Surrogate-model predictions

When Pm-3m NbIr3(100) on P-3m1 CaI2(0001) is calculated with ML-r2SCAN+rVV10 (remark: this method failed a lab check: work of separation), the ideal work of separation is 0.53 J/m².

When a face-centered cubic Pt (111)/anti-ThCr2Si2-type Gd2BiO2 (001) junction is calculated with ML-r2SCAN+rVV10, the ideal work of separation is 3.92 J/m².

We ran ML-r2SCAN+rVV10 on an orthorhombic perovskite NaMgF3 (010)/cubic CuCl (100) junction and found that its ideal work of separation is 0.47 J/m².

We ran ML-r2SCAN+rVV10 on an orthorhombic Ta5B6 (111)/tetragonal NbP (103) junction and found that its ideal work of separation is 3.15 J/m².

We ran ML-r2SCAN+rVV10 on an orthorhombic Y3Ge4 (001)/orthorhombic perovskite NdScO3 (100) junction (remark: this method failed a lab check: work of separation) and found that its ideal work of separation is 1.57 J/m².

When a cubic YB12 (100)/face-centered cubic Ag (111) junction is calculated with ML-r2SCAN+rVV10, the ideal work of separation is 1.84 J/m².

When Pnma TiB(001) on Fm-3m ZrO2(110) is calculated with ML-r2SCAN+rVV10 (remark: this method failed a lab check: work of separation), the ideal work of separation is 2.38 J/m².

When a L12 ThRh3 (100)/hexagonal Tc (0001) junction is calculated with ML-r2SCAN+rVV10, the ideal work of separation is 4.76 J/m².

We ran ML-r2SCAN+rVV10 on a cubic Laves phase HfMo2 (100)/orthorhombic Na3AgO2 (001) junction (remark: this method failed a lab check: work of separation) and found that its ideal work of separation is 2.49 J/m².

When a tetragonal BaMoO4 (101)/tetragonal ScVO4 (110) junction is calculated with ML-r2SCAN+rVV10, the ideal work of separation is 0.61 J/m².

When a hexagonal YB2 (10-10)/trigonal MgBr2 (0001) junction is calculated with ML-r2SCAN+rVV10 (remark: this method failed a lab check: work of separation), the ideal work of separation is 0.5 J/m².

When Pm-3m Pd3Sn(111) on Pm-3n Mo3Ga(100) is calculated with ML-r2SCAN+rVV10, the ideal work of separation is 3.58 J/m².

We ran ML-r2SCAN+rVV10 on Fd-3m LuIr2(100) on Pm-3n W(100) and found that its ideal work of separation is 5.87 J/m².

We ran ML-r2SCAN+rVV10 on a cubic SrMg (110)/hexagonal Nb4AlC3 (0001) junction and found that its ideal work of separation is 2.22 J/m².

When a cubic ScAs (100)/tetragonal ThOS (001) junction is calculated with ML-r2SCAN+rVV10 (remark: this method failed a lab check: work of separation), the ideal work of separation is 1.43 J/m².

We ran ML-r2SCAN+rVV10 on a hexagonal MoN (10-10)/cubic BaS (100) junction (remark: this method failed a lab check: work of separation) and found that its ideal work of separation is 0.91 J/m².